Values estimated by a neural network for possibly hypothetical materials (not calculations).

Compound, Space group, Method, ħω_p [eV]
La7Sc2Ga2Ag4Pt14, Pmmn, ML-r2SCAN meta-GGA, 2.92